Machine-learning estimates, not calculations

Ti₅Si₃(101̄1) (P6₃/mcm) on CaCN₂(011̄2) (R3̄m) was studied in surrogate r²SCAN+rVV10 (remark: this method failed a lab check: work of separation), where its work of separation per unit area equals 1.31 J m⁻².

Sn(101) (I4₁/amd) on CrI₃(0001) (R3̄) was studied in surrogate r²SCAN+rVV10 (remark: this method failed a lab check: work of separation), where its work of separation per unit area equals 0.41 J m⁻².

Within surrogate r²SCAN+rVV10, P-43m Cu3NbSe4(100) on P4/nmm LaSF(001) is found to have a work of separation per unit area of 0.87 J m⁻².

V₂GaC(0001) (P6₃/mmc) on SrF₂(110) (Fm3̄m) was studied in surrogate r²SCAN+rVV10 (remark: this method failed a lab check: work of separation), where its work of separation per unit area equals 0.53 J m⁻².

Within surrogate r²SCAN+rVV10, VN(100) (Fm3̄m) on Ag(111) (Fm3̄m) is found to have a work of separation per unit area of 1.28 J m⁻².

Within surrogate r²SCAN+rVV10, Mo₂N(001) (I4₁/amd) on KI(110) (Fm3̄m) (remark: this method failed a lab check: work of separation) is found to have a work of separation per unit area of 0.46 J m⁻².

ScGe(111) (Cmcm) on CdF₂(111) (Fm3̄m) was studied in surrogate r²SCAN+rVV10 (remark: this method failed a lab check: work of separation), where its work of separation per unit area equals 1.47 J m⁻².

TbHg(110) (Pm3̄m) on Zr₂Si(211) (I4/mcm) was studied in surrogate r²SCAN+rVV10, where its work of separation per unit area equals 2.52 J m⁻².

WN(101̄0) (P6̄m2) on Y₂C₃(100) (I4̄3d) was studied in surrogate r²SCAN+rVV10, where its work of separation per unit area equals 2.23 J m⁻².

Within surrogate r²SCAN+rVV10, R-3m Bi(0001) on R-3m KYS2(0001) (remark: this method failed a lab check: work of separation) is found to have a work of separation per unit area of 0.23 J m⁻².

Within surrogate r²SCAN+rVV10, TiN(100) (Fm3̄m) on LiRhO₂(101̄4) (R3̄m) (remark: this method failed a lab check: work of separation) is found to have a work of separation per unit area of 3.17 J m⁻².

Within surrogate r²SCAN+rVV10, Zr₅Te₄(100) (I4/m) on PaN(100) (Fm3̄m) is found to have a work of separation per unit area of 0.91 J m⁻².

Within surrogate r²SCAN+rVV10, Pnma ZrGe(001) on Im-3m Cr(100) is found to have a work of separation per unit area of 2.43 J m⁻².

YSi(010) (Cmcm) on Cu(110) (Fm3̄m) was studied in surrogate r²SCAN+rVV10, where its work of separation per unit area equals 2.47 J m⁻².

PaAs₂(001) (P4/nmm) on SiC(100) (F4̄3m) was studied in surrogate r²SCAN+rVV10 (remark: this method failed a lab check: work of separation), where its work of separation per unit area equals 2.95 J m⁻².

Pm-3m HoRh(110) on P63/mmc Pt2B(0001) was studied in surrogate r²SCAN+rVV10, where its work of separation per unit area equals 3.55 J m⁻².

WC(101̄0) (P6̄m2) on Ti₂N(111) (P4₂/mnm) was studied in surrogate r²SCAN+rVV10, where its work of separation per unit area equals 5.24 J m⁻².

F-43m GaP(100) on Pnma GeSe(001) was studied in surrogate r²SCAN+rVV10, where its work of separation per unit area equals 0.76 J m⁻².

HfRu(100) (Pm3̄m) on Ti₃AlC(100) (Pm3̄m) was studied in surrogate r²SCAN+rVV10, where its work of separation per unit area equals 4.41 J m⁻².

Within surrogate r²SCAN+rVV10, CuTe(001) (Pmmn) on TaS₂(0001) (P6₃/mmc) is found to have a work of separation per unit area of 0.34 J m⁻².

Within surrogate r²SCAN+rVV10, Mo(110) (Im3̄m) on Ru(101̄0) (P6₃/mmc) is found to have a work of separation per unit area of 5.74 J m⁻².

Pd(001) on LiYF4(101) (scheelite structure) was studied in surrogate r²SCAN+rVV10 (remark: this method failed a lab check: a work of adhesion's change between two substrates), where its interface separation energy equals 0.53 J m⁻².

P6/mmm YB2(10-10) on I-42d CuInS2(101) was studied in surrogate r²SCAN+rVV10 (remark: this method failed a lab check: work of separation), where its work of separation per unit area equals 2.28 J m⁻².

Within surrogate r²SCAN+rVV10, Ta(110) (Im3̄m) on Bi₂O₂Se(112) (I4/mmm) (remark: this method failed a lab check: work of separation) is found to have a work of separation per unit area of 3.43 J m⁻².